Estimates, from a fitted model

Columns: ML-estimated band gap E_g [eV]; ML-estimated Young's modulus E [GPa]; ML-estimated heat of formation [eV/atom]; ML-estimated shear modulus [gigapascals]
ZnSe0.9O0.1 2.4 78 -0.90 29
Rb3Co2As3O12 2.5 67 -1.71 26
BaZnW0.05S0.95O [No. 63] 3.1 91 -2.08 36
Se0.1S0.9 2.4 16.7 -0.02 6.5
Al5Te4 1.7 51 -0.45 20
Ag0.32Bi1.97As0.03Se3 0.60 43.2 -0.30 17
Gd0.6Y0.4N [No. 225] 1.4 262 -1.86 110
Cs4CuSb2F12 [No. 12] 2.5 26.0 -2.61 10
TaH6C2SeCl5 2.5 14.3 -0.68 5.7
Rb2SnBr3.35I2.65 1.8 14.3 -1.23 5.6
MgPdSO 1.5 98 -1.38 38
P0.26As0.74 0.23 59 -0.01 24
BaI2O4 2.9 43.6 -1.33 16
CsF0.7Br0.3 7.7 24.9 -2.63 10
In0.96Al0.04As 0.50 71 -0.30 29
CaGe(VSe4)2 1.1 39.1 -0.78 15